# ML estimates for real and hypothetical materials

According to ML-r2SCAN+rVV10, a CuAu(101)/rock salt-structured MgO(110) stack (remark: this method failed a lab check) has a separation work of 1.54 J m⁻². At the ML-r2SCAN+rVV10 level, Rh(001) on Mo2C(111) (ζ-Fe2N structure) (remark: this method failed a lab check) shows a separation work of 4.59 J m⁻². At the ML-r2SCAN+rVV10 level, a Ta(110)/rock salt-structured NbN(110) stack (remark: this method failed a lab check) shows a separation work of 4.43 J m⁻². According to ML-r2SCAN+rVV10, a NiAl(110)/zircon-structured YPO4(100) stack (remark: this method failed a lab check) has a separation work of 0.72 J m⁻². According to ML-r2SCAN+rVV10, a Na(110)/SiC(10−10) (4H type) stack (remark: this method failed a lab check) has a separation work of 1.52 J m⁻². At the ML-r2SCAN+rVV10 level, an In(101)/Sr-ended cubic perovskite-structured SrMoO3(001) stack (remark: this method failed a lab check) shows a separation work of 0.89 J m⁻². According to ML-r2SCAN+rVV10, a Nb(110)/orthorhombic perovskite-structured CaSnO3(001) stack (remark: this method failed a lab check) has a separation work of 3.71 J m⁻². According to ML-r2SCAN+rVV10, a V(110)/C40-structured TaSi2(0001) stack (remark: this method failed a lab check) has a separation work of 5.22 J m⁻². At the ML-r2SCAN+rVV10 level, a Cr(110)/Sr-ended orthorhombic perovskite-structured SrZrO3(101) stack (remark: this method failed a lab check) shows a separation work of 1.30 J m⁻². At the ML-r2SCAN+rVV10 level, Cr(110) on CdF2(110) (fluorite structure) (remark: this method failed a lab check) shows a separation work of 2.18 J m⁻². At the ML-r2SCAN+rVV10 level, Tl(0001) on BeO(10−10) (wurtzite structure) (remark: this method failed a lab check) shows a separation work of 0.37 J m⁻². According to ML-r2SCAN+rVV10, an Os(0001)/monazite-structured LaPO4(001) stack (remark: this method failed a lab check) has a separation work of 0.97 J m⁻².